Estimated by a model fitted to DFT

Task: estimate the ML-HSE06 result for W_Y + V_Y complex carrying total charge 0 in Y2O3 (bixbyite).
Answer: migration barrier 3.41 eV

Task: estimate the surrogate r2SCAN result for diffusing Fe interstitials with charge 0 in SnO2 (space group P42/mnm) (rutile).
Answer: rate-limiting migration barrier 0.42 eV